Formula  Symmetry  Method  Estimated Eg [eV]
CsInTe2  No. 119  ML-HSE06 hybrid DFT  1.51
LaRhZn4  No. 216  ML-HSE06 hybrid DFT  0.30
Cr3Ag4  No. 176  ML-HSE06 hybrid DFT  0.00
Rb2GeO2S  No. 2  ML-HSE06 hybrid DFT  4.23
TiSi15P64  No. 5  ML-HSE06 hybrid DFT  1.12
Ga7AlAs8  Aea2  ML-DD-r2SCANH with spin-orbit coupling  1.46
CsNpS2Cl  P21/m  ML-HSE06 hybrid DFT  2.48
CaMg15Cd8Te8S16  No. 1  ML-HSEsol  2.80
Fe4CuSi4Ge4Pd7  P4/nmm  ML-HSE06 hybrid DFT  0.00
Li3Al3CdO7  P3  ML-GW (G0W0 from r2SCAN)  5.97
YRa7Fe5Ti3O22  No. 1  ML-HSE06 hybrid DFT  3.23
AgTcO4  No. 88  ML-GW (G0W0 from r2SCAN)  2.82
TlCaAl3Si5O16  P-1  ML-HSE06 hybrid DFT  5.95
K2Na2ThSe4  No. 12  ML-HSE06 hybrid DFT  3.03
ordered Ca0.875Sr0.125Ge2O5  No. 1  ML-HSE06 hybrid DFT  4.69
C14H20O3  No. 2  ML-DD-r2SCANH with spin-orbit coupling  6.79
ordered Rb0.25K0.75Ga3Se2  No. 6  ML-HSE06 hybrid DFT  0.83
Mn2Al4O9  C2/c  ML-HSE06 hybrid DFT  3.08
Sc2ZrSnO6  No. 146  ML-HSE06 hybrid DFT  3.62
AlAs3  No. 166  ML-HSE06 hybrid DFT  0.00
LuYO3  No. 148  ML-G0W0 with spin-orbit coupling  6.59
ordered Hg0.2Cd0.8Se  No. 160  ML-evGW0  1.15
Lu3Tl3ZnS7  No. 166  ML-HSE06 hybrid DFT  1.82
Ba3Sr3Ga3Fe3O16  No. 38  ML-HSE06 hybrid DFT  0.00
Ba3Al2As4  C2/c  ML-DD-r2SCANH with spin-orbit coupling  1.82
Y3Mg8FePt4O24  No. 12  ML-HSE06 hybrid DFT  0.00
Na3Au3Ta2Se8  No. 160  ML-HSE06 hybrid DFT  2.38
Ag2PdP2O7  No. 15  ML-HSE06 hybrid DFT  3.08
ordered Ba0.2Sr0.8S  No. 71  ML-HSE06 hybrid DFT  3.31
RbCr3Se3  No. 176  ML-DD-r2SCANH with spin-orbit coupling  1.91
In3BiSb2Te9  Pnma  ML-G0W0 with spin-orbit coupling  0.84
Pb4LuSb3O13  No. 160  ML-HSE06 hybrid DFT  2.49